* NbIr5Al4 [P4/mmm]: ML-DFT (r2SCAN) reflectivity for light of wavelength 550 nm 47.5 %
* Hf3Zr6TaAl17V3 [P4/mmm]: ML-DFT (r2SCAN) reflectivity for light of wavelength 550 nm 52.5 %